Surrogate-model predictions

We ran ML-r2SCAN+rVV10 on TlF$_3$ (010) with a CdZnTe$_2$ (112) [zincblende (110)] overlayer and found that its separation work is 0.75 J/m².
When Ag (110) with a ZrSi$_2$ (001) overlayer is calculated with ML-r2SCAN+rVV10, the separation work is 1.98 J/m².
When Sc$_5$Si$_3$ (0001) with a LaNi$_2$ (111) overlayer is calculated with ML-r2SCAN+rVV10, the separation work is 2.42 J/m².
We ran ML-r2SCAN+rVV10 on Y (0001) on top of YSi (010) (remark: this method has passed no lab check, and failed one on pairs that react) and found that its ideal work of separation (W$_{sep}$) is 1.87 J/m².
When AgLaOS (102) with a CaMg$_2$Sb$_2$ (0001) overlayer is calculated with ML-r2SCAN+rVV10, the separation work is 0.95 J/m².
We ran ML-r2SCAN+rVV10 on Bi$_4$O$_7$ (010) with a fcc Co (100) overlayer (remark: this method failed a lab check: work of separation) and found that its separation work is 1.24 J/m².
When Rh(111) on Hf-ended SrHfO3(010) (orthorhombic perovskite structure) is calculated with ML-r2SCAN+rVV10 (remark: this method failed a lab check: a work of adhesion's change between two substrates), the ideal work of separation (W$_{sep}$) is 1.67 J/m².
We ran ML-r2SCAN+rVV10 on LaNi$_2$ (111) with a PrB$_6$ (111) overlayer and found that its separation work is 2.26 J/m².
We ran ML-r2SCAN+rVV10 on Ta$_2$Se$_3$ (10$\bar{1}$) with an Al (100) overlayer and found that its separation work is 0.63 J/m².
We ran ML-r2SCAN+rVV10 on ZnSnF$_6$ (11$\bar{2}$0) with a V (100) overlayer (remark: this method failed a lab check: work of separation) and found that its separation work is 2.71 J/m².
We ran ML-r2SCAN+rVV10 on Hf(0001) on B2O3(01−11) (trigonal boria structure) (remark: this method failed a lab check: a work of adhesion's change between two substrates) and found that its ideal work of separation (W$_{sep}$) is 1.21 J/m².
When AlB2-type YSi$_2$ (11$\bar{2}$0) with a NiMnSb (111) overlayer is calculated with ML-r2SCAN+rVV10, the separation work is 2.83 J/m².
When Mo (111) with a MoN (10$\bar{1}$1) overlayer is calculated with ML-r2SCAN+rVV10, the separation work is 3.91 J/m².
We ran ML-r2SCAN+rVV10 on TlSbTe$_2$ (0001) with a hexagonal BN (0001) overlayer and found that its separation work is 0.22 J/m².
When CoAl (111) with a PdGe (011) overlayer is calculated with ML-r2SCAN+rVV10, the separation work is 3.79 J/m².
When Ti$_3$AlC (100) with a RuAl (100) overlayer is calculated with ML-r2SCAN+rVV10, the separation work is 7.22 J/m².
When Ir (111) on top of β-gallia-type Ga$_2$O$_3$ (100) is calculated with ML-r2SCAN+rVV10 (remark: this method failed a lab check: a work of adhesion's change between two substrates), the ideal work of separation (W$_{sep}$) is 0.9 J/m².
We ran ML-r2SCAN+rVV10 on CaI$_2$ (0001) with a Bi$_3$Se$_4$ (0001) overlayer (remark: this method failed a lab check: work of separation) and found that its separation work is 0.23 J/m².
We ran ML-r2SCAN+rVV10 on Au (111) on top of Ta$_2$O$_5$ (110) (remark: this method failed a lab check: a work of adhesion's change between two substrates) and found that its ideal work of separation (W$_{sep}$) is 0.73 J/m².
We ran ML-r2SCAN+rVV10 on P42/nmc ZrO2(100) on Pbcn Rh2S3(001) and found that its separation work is 0.83 J/m².
When Fm-3m Al(111) on Pnma Ir2Si(010) is calculated with ML-r2SCAN+rVV10, the separation work is 4.06 J/m².
When K$_2$O (110) with a BaCeO$_3$ (010) overlayer is calculated with ML-r2SCAN+rVV10, the separation work is 1.27 J/m².
We ran ML-r2SCAN+rVV10 on P63/mmc Ti2GaC(0001) on I4/mmm NbPd3(001) and found that its separation work is 4.94 J/m².
We ran ML-r2SCAN+rVV10 on rhombohedral Al$_2$O$_3$ (01$\bar{1}$2) with a Tm (0001) overlayer (remark: this method failed a lab check: work of separation) and found that its separation work is 2.12 J/m².